Machine-learning estimates, not calculations

Task: estimate the surrogate r²SCAN+rVV10 result for Pm-3m HoMg(100) on R-3m CuCrO2(1-102) (remark: this method failed a lab check: work of separation).
Answer: interfacial work of separation 2.6 J/m²

Task: estimate the surrogate r²SCAN+rVV10 result for cubic Pd3Sn(111)/cubic LaRu2(111).
Answer: interfacial work of separation 2.81 J/m²

Task: estimate the surrogate r²SCAN+rVV10 result for tetragonal MoSi2(101)/TiO2(110) (P42/mnm) (remark: this method failed a lab check: work of separation).
Answer: interfacial work of separation 1.39 J/m²

Q: What does surrogate r²SCAN+rVV10 give for P63/mmc Ti2AlC(0001) on P21 Te2O5(001) (remark: this method failed a lab check: work of separation)?
A: The interfacial work of separation is 4.07 J/m².

Q: What does surrogate r²SCAN+rVV10 give for Fm-3m Cu(100) on Pnma SrZrO3(101) (remark: this method failed a lab check: work of separation)?
A: The interfacial work of separation is 1.39 J/m².

Q: What does surrogate r²SCAN+rVV10 give for 3C-Ag(100)/skutterudite IrAs3(100) (remark: this method failed a lab check: work of separation)?
A: The interfacial work of separation is 1.44 J/m².

Task: estimate the surrogate r²SCAN+rVV10 result for P-62m TaN(11-20) on Fm-3m RbF(100) (remark: this method failed a lab check: work of separation).
Answer: interfacial work of separation 0.32 J/m²

Q: What does surrogate r²SCAN+rVV10 give for cementite-type Cr3C(001)/wurtz-stannite Cu2MgSiSe4(110) (remark: this method failed a lab check: work of separation)?
A: The interfacial work of separation is 2.03 J/m².

Task: estimate the surrogate r²SCAN+rVV10 result for orthorhombic BaB2Se6(001)/cubic NaCl(110).
Answer: interfacial work of separation 0.24 J/m²

Task: estimate the surrogate r²SCAN+rVV10 result for Fm-3m KBr(100) on I-42m NiSi3P4(100).
Answer: interfacial work of separation 0.23 J/m²

Q: What does surrogate r²SCAN+rVV10 give for tetragonal FePd(101)/tetragonal PtS(100) (remark: this method failed a lab check: work of separation)?
A: The interfacial work of separation is 2.26 J/m².

Q: What does surrogate r²SCAN+rVV10 give for P63/mmc K3Sb(0001) on I4/mcm BaTe2(101)?
A: The interfacial work of separation is 0.75 J/m².

Q: What does surrogate r²SCAN+rVV10 give for cubic FeRh(100)/C49 ZrSi2(010)?
A: The interfacial work of separation is 4.31 J/m².

Q: What does surrogate r²SCAN+rVV10 give for anti-ThCr2Si2-type Gd2BiO2(001)/tetragonal TiAl3(001)?
A: The interfacial work of separation is 3.06 J/m².

Q: What does surrogate r²SCAN+rVV10 give for hexagonal V2AlC(0001)/hexagonal Ho(10-10)?
A: The interfacial work of separation is 3.55 J/m².

Task: estimate the surrogate r²SCAN+rVV10 result for orthorhombic CaTi2O4(010)/tetragonal RbAlF4(100) (remark: this method failed a lab check: work of separation).
Answer: interfacial work of separation 1 J/m²

Q: What does surrogate r²SCAN+rVV10 give for Im-3m Mo(100) on Cmcm KCuO2(110) (remark: this method failed a lab check: work of separation)?
A: The interfacial work of separation is 4.04 J/m².

Q: What does surrogate r²SCAN+rVV10 give for P-3m1 Ta2C(0001) on Pm-3m FeNi3(111)?
A: The interfacial work of separation is 5.18 J/m².

Q: What does surrogate r²SCAN+rVV10 give for hexagonal Pt2B(0001)/B2 TbZn(110)?
A: The interfacial work of separation is 3.72 J/m².

Task: estimate the surrogate r²SCAN+rVV10 result for P63/mmc Tb(10-11) on Fd-3m MgCu2(100).
Answer: interfacial work of separation 2.78 J/m²

Q: What does surrogate r²SCAN+rVV10 give for F-43m SiGe(110) on P-3m1 La2O2Se(0001)?
A: The interfacial work of separation is 0.94 J/m².

Q: What does surrogate r²SCAN+rVV10 give for rhombohedral ZnPtF6(01-12)/monoclinic Bi2O3(010)?
A: The interfacial work of separation is 0.37 J/m².

Task: estimate the surrogate r²SCAN+rVV10 result for P63/mmc V2GaC(0001) on Fd-3m ScNi2(111).
Answer: interfacial work of separation 5.52 J/m²

Task: estimate the surrogate r²SCAN+rVV10 result for C2/m TiO(001) on Pnnm Bi2O2S(021) (remark: this method failed a lab check: work of separation).
Answer: interfacial work of separation 1.82 J/m²